* Fe(110) on Sr-ended SrZrO3(010) (orthorhombic perovskite structure): ML-r2SCAN+rVV10 with HSE06 band edges electron injection barrier 1.41 eV